{"formula": "AgTaO3–Ba0.5Sr0.5GeO3 heterointerface, pseudomorphic on PbHfO3(001)", "xc": "an ML model of a dielectric-dependent hybrid+SOC", "remark": "this method failed a lab check", "barrier height for electrons going from AgTaO3 to Ba0.5Sr0.5GeO3 [eV]": -2.02}
{"formula": "K0.5Ag0.5Ta0.75Nb0.25O3/LaSc0.75In0.25O3 on Sr0.5Pb0.5ZrO3(001)", "xc": "an ML model of a dielectric-dependent hybrid+SOC", "remark": "this method failed a lab check", "barrier height for electrons going from K0.5Ag0.5Ta0.75Nb0.25O3 to LaSc0.75In0.25O3 [eV]": 2.85}
{"formula": "LaInO3–PbTi0.5Ge0.5O3 heterointerface, pseudomorphic on BaSn0.75Ge0.25O3(001)", "xc": "an ML model of a dielectric-dependent hybrid+SOC", "remark": "this method failed a lab check", "barrier height for electrons going from LaInO3 to PbTi0.5Ge0.5O3 [eV]": -0.99}
{"formula": "KNbO3–PbZrO3 heterointerface, pseudomorphic on AgTaO3(001)", "xc": "an ML model of a dielectric-dependent hybrid+SOC", "remark": "this method failed a lab check", "barrier height for electrons going from KNbO3 to PbZrO3 [eV]": 1.26}
{"formula": "β-Al0.75Ga1.25O3–β-Al1.5In0.25Ga0.25O3 heterointerface, pseudomorphic on β-AlGaO3(010)", "xc": "an ML model of a dielectric-dependent hybrid+SOC", "remark": "this method failed a lab check", "barrier height for electrons going from β-Al0.75Ga1.25O3 to β-Al1.5In0.25Ga0.25O3 [eV]": 0.14}
{"formula": "NaTaO3–LaAlO3 heterointerface, pseudomorphic on SrTiO3(001)", "xc": "an ML model of a dielectric-dependent hybrid+SOC", "remark": "this method failed a lab check", "barrier height for electrons going from NaTaO3 to LaAlO3 [eV]": 1.27}
{"formula": "PbTiO3–K0.5Na0.5NbO3 heterointerface, pseudomorphic on SrTiO3(001)", "xc": "an ML model of a dielectric-dependent hybrid+SOC", "remark": "this method failed a lab check", "barrier height for electrons going from PbTiO3 to K0.5Na0.5NbO3 [eV]": -0.43}
{"formula": "SrZrO3–PbTiO3 heterointerface, pseudomorphic on SrTiO3(001)", "xc": "an ML model of a dielectric-dependent hybrid+SOC", "remark": "this method failed a lab check", "barrier height for electrons going from SrZrO3 to PbTiO3 [eV]": -1.96}
{"formula": "CaHfO3–CaTiO3 heterointerface, pseudomorphic on La0.5Bi0.5Ga0.75Sc0.25O3(001)", "xc": "an ML model of a dielectric-dependent hybrid+SOC", "remark": "this method failed a lab check", "barrier height for electrons going from CaHfO3 to CaTiO3 [eV]": -2.45}
{"formula": "β-Al1.5Ga0.5O3–β-In0.5Ga1.5O3 heterointerface, pseudomorphic on β-Ga2O3(010)", "xc": "an ML model of a dielectric-dependent hybrid+SOC", "remark": "this method failed a lab check", "barrier height for electrons going from β-Al1.5Ga0.5O3 to β-In0.5Ga1.5O3 [eV]": -1.95}
{"formula": "Ba0.5Sr0.5Sn0.5Ti0.5O3/AgTaO3 on SrTiO3(001)", "xc": "an ML model of a dielectric-dependent hybrid+SOC", "remark": "this method failed a lab check", "barrier height for electrons going from Ba0.5Sr0.5Sn0.5Ti0.5O3 to AgTaO3 [eV]": -1.11}
{"formula": "β-In0.25Ga1.75O3–β-Al1.5In0.5O3 heterointerface, pseudomorphic on β-AlGaO3(−201)", "xc": "an ML model of a dielectric-dependent hybrid+SOC", "remark": "this method failed a lab check", "barrier height for electrons going from β-In0.25Ga1.75O3 to β-Al1.5In0.5O3 [eV]": 1.03}
{"formula": "K0.5Ag0.5NbO3–LaIn0.5Lu0.5O3 heterointerface, pseudomorphic on Sr0.5Ca0.5TiO3(001)", "xc": "an ML model of a dielectric-dependent hybrid+SOC", "remark": "this method failed a lab check", "barrier height for electrons going from K0.5Ag0.5NbO3 to LaIn0.5Lu0.5O3 [eV]": 3.48}
{"formula": "LaAl0.5Y0.5O3/BaHf0.75Ge0.25O3 on BiIn0.75Lu0.25O3(001)", "xc": "an ML model of a dielectric-dependent hybrid+SOC", "remark": "this method failed a lab check", "barrier height for electrons going from LaAl0.5Y0.5O3 to BaHf0.75Ge0.25O3 [eV]": -1.11}
{"formula": "Sr0.5Pb0.5Hf0.5Ti0.5O3/LaScO3 on LaLuO3(001)", "xc": "an ML model of a dielectric-dependent hybrid+SOC", "remark": "this method failed a lab check", "barrier height for electrons going from Sr0.5Pb0.5Hf0.5Ti0.5O3 to LaScO3 [eV]": 1.87}
{"formula": "SrGeO3–LaScO3 heterointerface, pseudomorphic on LaScO3(001)", "xc": "an ML model of a dielectric-dependent hybrid+SOC", "remark": "this method failed a lab check", "barrier height for electrons going from SrGeO3 to LaScO3 [eV]": 3.88}
{"formula": "YInO3/NaTaO3 on BaSn0.5Ti0.5O3(001)", "xc": "an ML model of a dielectric-dependent hybrid+SOC", "remark": "this method failed a lab check", "barrier height for electrons going from YInO3 to NaTaO3 [eV]": -0.92}
{"formula": "β-Al0.25In0.25Ga1.5O3–β-Al1.5Ga0.5O3 heterointerface, pseudomorphic on β-Ga2O3(010)", "xc": "an ML model of a dielectric-dependent hybrid+SOC", "remark": "this method failed a lab check", "barrier height for electrons going from β-Al0.25In0.25Ga1.5O3 to β-Al1.5Ga0.5O3 [eV]": 1.47}
{"formula": "β-AlIn0.25Ga0.75O3–β-Al0.5In0.25Ga1.25O3 heterointerface, pseudomorphic on β-Al0.25Ga1.75O3(010)", "xc": "an ML model of a dielectric-dependent hybrid+SOC", "remark": "this method failed a lab check", "barrier height for electrons going from β-AlIn0.25Ga0.75O3 to β-Al0.5In0.25Ga1.25O3 [eV]": -0.40}
{"formula": "β-Y0.25In0.25Ga1.5O3–β-Al1.5In0.5O3 heterointerface, pseudomorphic on β-Al0.25In0.25Ga1.5O3(010)", "xc": "an ML model of a dielectric-dependent hybrid+SOC", "remark": "this method failed a lab check", "barrier height for electrons going from β-Y0.25In0.25Ga1.5O3 to β-Al1.5In0.5O3 [eV]": 0.82}
{"formula": "BaHf0.75Ge0.25O3–Ca0.5Pb0.5HfO3 heterointerface, pseudomorphic on BaTiO3(001)", "xc": "an ML model of a dielectric-dependent hybrid+SOC", "remark": "this method failed a lab check", "barrier height for electrons going from BaHf0.75Ge0.25O3 to Ca0.5Pb0.5HfO3 [eV]": -0.19}
{"formula": "Ca0.5Pb0.5Sn0.75Ti0.25O3–Y0.5Bi0.5ScO3 heterointerface, pseudomorphic on AgNbO3(001)", "xc": "an ML model of a dielectric-dependent hybrid+SOC", "remark": "this method failed a lab check", "barrier height for electrons going from Ca0.5Pb0.5Sn0.75Ti0.25O3 to Y0.5Bi0.5ScO3 [eV]": 0.55}
{"formula": "Ba0.5Pb0.5TiO3–LaAlO3 heterointerface, pseudomorphic on KTa0.5Sb0.5O3(001)", "xc": "an ML model of a dielectric-dependent hybrid+SOC", "remark": "this method failed a lab check", "barrier height for electrons going from Ba0.5Pb0.5TiO3 to LaAlO3 [eV]": 1.92}
{"formula": "CaSnO3–BiScO3 heterointerface, pseudomorphic on BaHf0.75Zr0.25O3(001)", "xc": "an ML model of a dielectric-dependent hybrid+SOC", "remark": "this method failed a lab check", "barrier height for electrons going from CaSnO3 to BiScO3 [eV]": 0.52}